Surrogate-model predictions

ML-r2SCAN+rVV10 predicts that Na (110) grown on CdF2 (110) (remark: this method failed a lab check: work of separation) has a work of separation of 1.6 J/m².

ML-r2SCAN+rVV10 predicts that Pbam Y4C5(100) on P-3m1 CaO2H2(0001) (remark: this method failed a lab check: work of separation) has a work of separation of 1 J/m².

ML-r2SCAN+rVV10 gives Pm-3m LaSn3(100) on I4/mcm CuAl2(101) a work of separation of 1.7 J/m².

ML-r2SCAN+rVV10 gives InGaP2 (100) [zincblende (110)] grown on Sr2Nb2O7 (010) a work of separation of 0.8 J/m².

ML-r2SCAN+rVV10 predicts that C2/m Nb2Se(001) on R-3m RbPrSe2(10-11) (remark: this method failed a lab check: work of separation) has a work of separation of 0.5 J/m².

ML-r2SCAN+rVV10 predicts that ThRh3 (111) grown on HoHg (110) has a work of separation of 3.1 J/m².

ML-r2SCAN+rVV10 predicts that I-4 Zr3Te(101) on P63/mmc Tb(10-11) has a work of separation of 2.4 J/m².

ML-r2SCAN+rVV10 predicts that LiCoO2 (10-14) grown on LaInO3 (100) has a work of separation of 1.3 J/m².

ML-r2SCAN+rVV10 gives Co2Si (100) grown on Ni5Ge3 (110) a work of separation of 4.3 J/m².

ML-r2SCAN+rVV10 gives TmMg (100) grown on HfSe2 (0001) (remark: this method failed a lab check: work of separation) a work of separation of 1.8 J/m².

ML-r2SCAN+rVV10 gives Ibam Ba2ZnAs2(010) on Cmmm CdUO4(010) a work of separation of 0.8 J/m².

ML-r2SCAN+rVV10 gives ZrN (100) grown on Be (0001) a work of separation of 2.1 J/m².

ML-r2SCAN+rVV10 gives Na (110) grown on MgRh2O4 (100) (remark: this method failed a lab check: work of separation) a work of separation of 3.1 J/m².

ML-r2SCAN+rVV10 gives BeO (11-20) grown on ScAuSn (110) a work of separation of 0.6 J/m².

ML-r2SCAN+rVV10 predicts that SnO2 (110) grown on RbCl (110) has a work of separation of 0.8 J/m².

ML-r2SCAN+rVV10 predicts that Pbcn V2C(111) on F-43m InAs(110) (remark: this method failed a lab check: work of separation) has a work of separation of 2.5 J/m².

ML-r2SCAN+rVV10 predicts that Pnma Ni2Si(001) on Fm-3m CaO(100) (remark: this method failed a lab check: work of separation) has a work of separation of 1 J/m².

ML-r2SCAN+rVV10 predicts that Ca(001) on Ti-ended Ti2AlN(0001) (211 MAX structure) (remark: this method has passed no lab check, and failed one on pairs that react) has a work of separation of 2.3 J/m².

ML-r2SCAN+rVV10 gives MgCu2 (110) grown on AlF3 (11-20) (remark: this method failed a lab check: work of separation) a work of separation of 0.8 J/m².

ML-r2SCAN+rVV10 gives Au (100) grown on cubic PbTiO3 (100) (remark: this method failed a lab check: work of separation) a work of separation of 0.9 J/m².

ML-r2SCAN+rVV10 gives YMg (100) grown on AgI (110) (remark: this method failed a lab check: work of separation) a work of separation of 1.8 J/m².

ML-r2SCAN+rVV10 predicts that Co2AlSi2 (01-11) grown on BaSrTi2O6 (100) [perovskite (110)] (remark: this method failed a lab check: work of separation) has a work of separation of 1.3 J/m².

ML-r2SCAN+rVV10 predicts that ZrSi2 (001) grown on CdP2 (100) (remark: this method failed a lab check: work of separation) has a work of separation of 1 J/m².

ML-r2SCAN+rVV10 gives Sn (100) grown on YPO4 (110) (remark: this method failed a lab check: work of separation) a work of separation of 0.4 J/m².